Estimated by a model fitted to DFT

With estimated r2SCAN+rVV10, we obtain for the cubic RuAl(110)/orthorhombic CaCl₂(110) interface (remark: this method failed a lab check: work of separation) a work of separation W_sep of 0.5 J m-2. With estimated r2SCAN+rVV10, we obtain for Cccm SrGa2Te4(010) on P2/c ZnWO4(110) a work of separation W_sep of 0.8 J m-2. With estimated r2SCAN+rVV10, we obtain for the hexagonal TaS₂(0001)/orthorhombic Hf₃AlN(010) interface a work of separation W_sep of 3.2 J m-2. With estimated r2SCAN+rVV10, we obtain for C2/c SrSiO3(11-1) on P-3m1 SrMg2As2(10-11) a work of separation W_sep of 0.6 J m-2. With estimated r2SCAN+rVV10, we obtain for Pbam Ru5Si3(110) on P-4m2 HgCdTe2(100) [zincblende (110)] (remark: this method failed a lab check: work of separation) a work of separation W_sep of 2 J m-2. With estimated r2SCAN+rVV10, we obtain for the vacancy-ordered double perovskite Cs₂ZrCl₆(110)/tetragonal Ag₄SiO₄(111) interface a work of separation W_sep of 0.4 J m-2. Calculations on Im-3m Na(100) on R-3m PtCoO2(0001) with estimated r2SCAN+rVV10 yield a work of separation W_sep of 3.5 J m-2. Calculations on the cubic YPt₃(100)/orthorhombic SrSnO₃(010) interface with estimated r2SCAN+rVV10 (remark: this method failed a lab check: work of separation) yield a work of separation W_sep of 3.6 J m-2. Calculations on the tetragonal YSi₂(001)/hexagonal Hf₅Ge₃(101̄0) interface with estimated r2SCAN+rVV10 yield a work of separation W_sep of 3.2 J m-2. Calculations on P63/mmc RhTe(10-10) on P63/mmc Hf(10-11) with estimated r2SCAN+rVV10 yield a work of separation W_sep of 3.5 J m-2. Calculations on the tetragonal MnIr(101)/orthorhombic Bi₂TeO₆(110) interface with estimated r2SCAN+rVV10 (remark: this method failed a lab check: work of separation) yield a work of separation W_sep of 2.9 J m-2. Calculations on Al(111)/rhenium diboride-type ReB₂(112̄0) with estimated r2SCAN+rVV10 (remark: this method has passed no lab check, and failed one on pairs that react) yield a work of separation W_sep of 3.6 J m-2. Calculations on P63/mmc Ti3SiC2(0001) on F-43m LiZnP(110) with estimated r2SCAN+rVV10 (remark: this method failed a lab check: work of separation) yield a work of separation W_sep of 2.8 J m-2. With estimated r2SCAN+rVV10, we obtain for the cubic NdB₆(111)/orthorhombic OsP₂(010) interface (remark: this method failed a lab check: work of separation) a work of separation W_sep of 2 J m-2. Calculations on P63/mmc C(0001) on P4/mmm TiAl(101) with estimated r2SCAN+rVV10 yield a work of separation W_sep of 0.7 J m-2. Calculations on the trigonal Ti₃O(101̄0)/β-Ta₂N(101̄0) interface with estimated r2SCAN+rVV10 yield a work of separation W_sep of 5.7 J m-2. With estimated r2SCAN+rVV10, we obtain for the oP₁₀-CrB₄(101)/tetragonal Ga₂AsP(100) [zincblende (110)] interface (remark: this method failed a lab check: work of separation) a work of separation W_sep of 1.7 J m-2. With estimated r2SCAN+rVV10, we obtain for the α2-Ti₃Al(101̄0)/tetragonal Sn(101) interface a work of separation W_sep of 3 J m-2. Calculations on the CsCl-type ThTe(110)/hexagonal MoN(101̄0) interface with estimated r2SCAN+rVV10 yield a work of separation W_sep of 3 J m-2. Calculations on Cmcm Pd3S(001) on P6/mmm TaB2(10-11) with estimated r2SCAN+rVV10 yield a work of separation W_sep of 2.7 J m-2. With estimated r2SCAN+rVV10, we obtain for R-3m PtCoO2(0001) on P63/mmc Pt2Si3(0001) a work of separation W_sep of 5.2 J m-2. Calculations on the hcp Os(0001)/cubic BaNbO₃(110) interface with estimated r2SCAN+rVV10 yield a work of separation W_sep of 1.9 J m-2. With estimated r2SCAN+rVV10, we obtain for the WC-type ZrTe(112̄0)/orthorhombic Cu₃Ge(001) interface a work of separation W_sep of 1.5 J m-2. With estimated r2SCAN+rVV10, we obtain for the orthorhombic YSi(010)/cubic NbRuSb(110) interface (remark: this method failed a lab check: work of separation) a work of separation W_sep of 2.3 J m-2. With estimated r2SCAN+rVV10, we obtain for Fm-3m Pt(100) on Pnnm PtGe2(010) a work of separation W_sep of 3.7 J m-2. With estimated r2SCAN+rVV10, we obtain for the TiSi₂(010) (Cmcm)/trigonal SrMg₂N₂(101̄1) interface (remark: this method failed a lab check: work of separation) a work of separation W_sep of 1.7 J m-2. Calculations on the hexagonal Nb₄AlC₃(0001)/cubic SiC₂N₄(111) interface with estimated r2SCAN+rVV10 (remark: this method failed a lab check: work of separation) yield a work of separation W_sep of 2 J m-2. With estimated r2SCAN+rVV10, we obtain for Im-3m V(110) on P63/mmc CuScO2(10-10) (remark: this method failed a lab check: work of separation) a work of separation W_sep of 3.1 J m-2. With estimated r2SCAN+rVV10, we obtain for the orthorhombic Ag₂O₃(010)/rhombohedral MgTiO₃(011̄2) interface a work of separation W_sep of 1.9 J m-2. Calculations on Au(001)/litharge-type SnO(001) with estimated r2SCAN+rVV10 (remark: this method failed a lab check: a work of adhesion's change between two substrates) yield a work of separation W_sep of 1.3 J m-2. With estimated r2SCAN+rVV10, we obtain for the orthorhombic Pt₂Ge₃(001)/tetragonal InGaP₂(100) [zincblende (110)] interface (remark: this method failed a lab check: work of separation) a work of separation W_sep of 1.4 J m-2. Calculations on the bcc Mo(100)/tetragonal MnIr(112) interface with estimated r2SCAN+rVV10 yield a work of separation W_sep of 4.6 J m-2.